Surrogate-model predictions

With ML-estimated r2SCAN+rVV10, we obtain for the interface between Sr(001) and Ca-terminated CaTiO3(010) (orthorhombic perovskite structure) (remark: this method failed a lab check: a work of adhesion's change between two substrates) a separation work of 0.72 J/m².
With ML-estimated r2SCAN+rVV10, we obtain for TmAu(100)/ThSe(100) an ideal work of separation (W_sep) of 1.82 J/m².